Machine-learned estimates follow: all values approximate what the named method would give, and none is a calculation or measurement. Some random noise has been added.

For the pairing energy (positive means attraction) for neutral defects for a substitutional vanadium dopant adjacent to an interstitial Li atom in diamond cubic elemental silicon (Fd-3m), the ML-predicted HSE06 value is 0.8 eV.
If ML-predicted HSE06 is used for a complex of interstitial Zr and interstitial Ru in diamond cubic silicon, the resulting binding energy (positive if they attract) (between neutral defects) is about 1.04 eV.
Based on ML-predicted HSE06, the pair binding energy for neutral defects (positive if bound) for Cr substituting for Ge neighboring B substituting for Ge (Cr_Ge–B_Ge) in zinc-blende Si0.5Ge0.5 (ordered alloy phase) is estimated at 0.2 eV.
We report the ML-predicted HSE06 binding energy (positive if they attract) (between neutral defects) for Bi_Ge–S_i in diamond-cubic germanium as 0.2 eV.
The entry for Nb at an interstitial site trapped by the vacancy-dopant cluster Te2V in diamond cubic elemental silicon records the ML-predicted HSE06 trap binding energy (last interstitial only, all species neutral, positive if trapped) as about 1.81 eV.
The ML-predicted HSE06 result for the pairing energy (neutral defects, positive means attraction) of the Au_Ge–Fe_Ge complex in diamond-cubic germanium is 0.3 eV.
Going by ML-predicted HSE06, the vacancy-dopant cluster binding energy (amount by which the neutral cluster lies below all its isolated neutral parts) for the dopant-decorated vacancy S3InV in diamond cubic Si (Fd-3m) should be about 9.4 eV.
At the ML-predicted HSE06 level, the pairing energy (positive if bound) for neutral defects for the Cd-B pair (Cd_Ge–Bᵢ) in diamond-cubic germanium is 1.0 eV.
ML-predicted HSE06 | Ag on Ge's site next to interstitial Ag in zinc-blende SiGe (F-43m, an ordered alloy) | binding energy of the complex (neutral pair from neutral constituents, energy cost of separating the pair) | 1.5 eV
